A fitted model's guesses for real and hypothetical materials

[ML-r²SCAN] interface between PdSi and AlN(0001): specific interfacial energy = 1.7 J/m2
[ML-r²SCAN] interface between Ru2B3 and InAlP2(110): specific interfacial energy = 1.1 J/m2
[ML-r²SCAN] interface between Pd3Pb and diamond(110): specific interfacial energy = 4.6 J/m2
[ML-r²SCAN] interface between Mo3Ga and β-Ga2O3(100): specific interfacial energy = 1.9 J/m2
[ML-r²SCAN] interface between V4As3 and In2AsP(001): specific interfacial energy = 1.0 J/m2
[ML-r²SCAN] Cr3Ge on ZnTe(001): specific interfacial energy = 1.8 J/m2
[ML-r²SCAN] interface between NiAs2 and ZnS(001): specific interfacial energy = 1.2 J/m2
[ML-r²SCAN] interface between ScRh and AlGaSb2(001): specific interfacial energy = 0.4 J/m2
[ML-r²SCAN] interface between ScB12 and β-Ga2O3(100): specific interfacial energy = -0.8 J/m2
[ML-r²SCAN] InP3 on GaP(110): specific interfacial energy = 0.8 J/m2
[ML-r²SCAN] V2H on GaP(110): specific interfacial energy = 0.6 J/m2
[ML-r²SCAN] Mo3Ga on ZnSe(001): specific interfacial energy = 1.5 J/m2
[ML-r²SCAN] interface between VPt3 and O-terminated diamond(111): specific interfacial energy = -2.9 J/m2
[ML-r²SCAN] NbTe2 on N-terminated diamond(001): specific interfacial energy = 3.5 J/m2
[ML-r²SCAN] interface between VP and 3C-SiC(110): specific interfacial energy = 2.7 J/m2
[ML-r²SCAN] interface between LaZn and Ge(100): specific interfacial energy = -1.4 J/m2
[ML-r²SCAN] interface between TaV2 and GaSb(110): specific interfacial energy = 0.5 J/m2
[ML-r²SCAN] Re on H-terminated diamond(111): specific interfacial energy = 2.1 J/m2
[ML-r²SCAN] interface between VGe2 and GaN(000-1): specific interfacial energy = 1.8 J/m2
[ML-r²SCAN] interface between PdSn and AlN(000-1): specific interfacial energy = 2.2 J/m2
[ML-r²SCAN] Be4B on InGaP2(110): specific interfacial energy = 1.3 J/m2
[ML-r²SCAN] BeAu on 3C-SiC(001): specific interfacial energy = 1.4 J/m2
[ML-r²SCAN] interface between Au2Pb and BeTe(001): specific interfacial energy = 0.3 J/m2
[ML-r²SCAN] interface between CaBi2 and Si(110): specific interfacial energy = 0.5 J/m2